# A fitted model's guesses (not first-principles results)

With ML-r²SCAN+rVV10 with HSE06 band edges, we obtain for a Cr(110)/BaO(001) stack an electron barrier height of 0.50 eV.